Predictions of a model fitted to DFT (not first-principles results).

When TiAl(101) on C(111) (diamond structure) is calculated with ML-r²SCAN+rVV10 (remark: this method failed a lab check), the work of separation (WoS) is 2.1 J/m2.
We ran ML-HSE on the (110) surface of Na2Te2O7 in Imma (from the bulk band edges) and found that its valence band maximum below the vacuum level is 8.1 eV.
When the KNb$_{0.75}$Ta$_{0.25}$O$_{3}$–Ca$_{0.5}$Ba$_{0.5}$HfO$_{3}$ heterointerface, strained to PbHfO$_{3}$ (001) is calculated with an ML model of a dielectric-dependent hybrid + SOC (remark: this method failed a lab check), the conduction band lineup (Ba$_{0.5}$Ca$_{0.5}$HfO$_{3}$ measured from KTa$_{0.25}$Nb$_{0.75}$O$_{3}$) is 2.6 eV.
When the (0001) surface of Zr2VAl3 in P63/mmc is calculated with ML-r²SCAN, the work function is 3.7 eV.
We ran ML-r²SCAN on tetragonal CuBe$_{4}$ in I4/m and found that its ΔE$_{f}$ is 0.0 eV/atom.
We ran ML-HSE on the $\mathrm{V_{Na}}$ defect in orthorhombic CaNa$_{2}$GeSe$_{4}$ in Pna2$_{1}$ (remark: further charges may be stable) and found that its (-/0) level relative to the valence band maximum is 0.4 eV.
We ran ML-r²SCAN with HSE06's shift on amorphous indium-antimony-tellurium-sulfur (8 at.% In, 34 at.% Sb, 31 at.% Te and 27 at.% S) (remark: a learned potential made the glass; this method failed a lab check) and found that its predicted Tauc optical gap is 0.9 eV.
When rhombohedral Mn$_{2}$NbSe$_{6}$ in R-3 is calculated with ML-r²SCAN+rVV10, the K$_{0}$ is 34 GPa.
We ran ML-r²SCAN on triclinic Ga$_{3}$Rh$_{5}$O$_{12}$ in P1 and found that its r2SCAN electronic dielectric constant is 7.5.
We ran ML-r²SCAN+rVV10 on orthorhombic SnTiO$_{4}$ in Cmmm (temperature: 300) and found that its direction-averaged phonon thermal conductivity of the isotopically pure crystal at room temperature from the Boltzmann transport equation with r2SCAN is 18 W/mK.
We ran ML-r²SCAN+U on monoclinic molybdenum ferrite in P2/c and found that its ΔE$_{f}$ is -1.7 eV/atom.
When Co$_{2}$Si(101) [Pnma] grown on ZnAl$_{2}$S$_{4}$(100) [Fd-3m], coincidence cell 3 is calculated with ML-r²SCAN+rVV10 (remark: this method failed a lab check), the work of interfacial separation is 1.9 J/m2.
We ran ML-r²SCAN+rVV10 on Al(111) [Fm-3m] grown on NdAlO$_{3}$(11-20) [R-3c] (remark: this method failed a lab check) and found that its work of interfacial separation is 1.2 J/m2.
When tetragonal Ti$_{3}$Co$_{2}$Ni in P4/mmm is calculated with ML-GGA-PBEsol, the K$_{0}$ is 177 GPa.
We ran ML-r²SCAN on LaGe/InGaAs$_{2}$(110) and found that its energy per unit interface area is -0.5 J/m2.
When hexagonal CaAgAs in P6$_{3}$/mmc is calculated with ML-r²SCAN, the m$_{h}$* is 0.15 mₑ.
We ran ML-r²SCAN+rVV10 on amorphous Si48Na24Sr20Pd8 oxide (remark: a learned potential made the glass) and found that its density ρ is 3.2 g/cc.
We ran ML-r²SCAN with hybrid band edges on an a-Ho$_{2}$Si$_{2}$O$_{7}$ gate dielectric on GaN (remark: a learned potential made the glass; this method failed a lab check; 4f levels left out) and found that its electron injection barrier is 2.8 eV.
We ran ML-GGA-PBEsol on orthorhombic Y$_{2}$ScRh in Imm2 and found that its G is 29 GPa.
When the cubic Mn$_{2}$In$_{3}$Fe$_{10}$Ge (411) surface in Fd-3m is calculated with ML-r²SCAN, the surface energy γ is 1.6 J/m2.
We ran ML-r²SCAN+rVV10 on monoclinic Fr$_{2}$Cs$_{4}$Ba$_{2}$RaI$_{12}$ in C2/m and found that its m$_{h}$* is 4 mₑ.
When amorphous germanium-arsenic-tellurium-selenium (29 at.% Ge, 35 at.% As, 11 at.% Te and 25 at.% Se) is calculated with ML-r²SCAN+rVV10 (remark: a learned potential made the glass), the Young's modulus of elasticity is 27 GPa.
We ran ML-r²SCAN+U on triclinic Mg$_{7}$In$_{9}$Rh$_{3}$WO$_{27}$ in P-1 and found that its m$_{e}$* is 0.4 mₑ.
When Mg3MoO6 in Cmc21 is calculated with ML-r²SCAN (remark: without LO-TO splitting), the highest-frequency Γ mode without LO–TO splitting is 913 1/cm.
We ran ML-r²SCAN on paired Ca-on-Ta and Ta-on-Ca antisites in trigonal Ca$_{5}$Ta$_{4}$O$_{15}$ in P-3m1 (charge: 0) and found that its formation energy of a close antisite pair is 2.6 eV.
We ran ML-r²SCAN on triclinic Fe$_{2}$Ni$_{2}$Pd$_{4}$Pt$_{7}$ in P1 and found that its ΔE$_{f}$ is -0.2 eV/atom.
When the tetragonal YZr$_{2}$Cu (106) surface in P4mm is calculated with ML-r²SCAN+rVV10, the work function is 3.6 eV.
We ran ML-r²SCAN with HSE06's shift on amorphous gallium-germanium-tellurium (9 at.% Ga, 6 at.% Ge and 85 at.% Te) (remark: a learned potential made the glass; this method failed a lab check) and found that its predicted Tauc optical gap is 0.6 eV.
When I41/a HfGeO4(001) on F-43m SiGe(110) is calculated with ML-r²SCAN+rVV10 with HSE06 band edges, the valence band lineup (HfGeO$_{4}$ measured from SiGe) is -4.3 eV.
We ran ML-r²SCAN on the cubic Ca$_{3}$GeO (100) surface in Pm-3m (from the bulk band edges) and found that its valence band maximum below the vacuum level is 1.7 eV.
We ran ML-r²SCAN+rVV10 on the tetragonal ScAl$_{7}$P$_{8}$ (106) surface in P-4m2 and found that its surface energy γ is 1.1 J/m2.
We ran ML-r²SCAN+rVV10 with HSE06 band edges on TiS$_{2}$(0001) [P-3m1] grown on PbS(111) [Fm-3m] and found that its valence band lineup (TiS$_{2}$ measured from PbS) is -0.5 eV.